The numbers that follow are not calculations or measurements: all are machine-learned estimates of what the specified method would give. Some random noise has been added.

For a system consisting of interstitial Pd held at the vacancy-dopant cluster B2V in Si (Fd-3m), the ML-predicted HSE06 trap binding energy (last interstitial only, all species neutral, positive if trapped) is 3.50 eV.
In the ML-predicted HSE06 description of the Zr_Ge substitutional defect with Y substituting for Si as its nearest neighbour in SiGe, ordered as zinc blende (the real alloy is random), the neutral complex binding energy is 2.3 eV.
Next is the B interstitial added to a monovacancy with one P substituted in its first shell in Si (Fd-3m) (remark: all defects neutral), where ML-predicted HSE06 puts the incremental interstitial binding energy at 6.82 eV.
The ML-predicted HSE06 result for the defect-defect binding energy of a defect pair in Ge with Fe at an interstitial site next to a single B atom replacing Ge (remark: all defects neutral) is about 1.3 eV.
For silicon containing O at an interstitial site and substitutional Mo as nearest neighbours (remark: all defects neutral), the defect-pair binding energy expected from ML-predicted HSE06 is 0.73 eV.
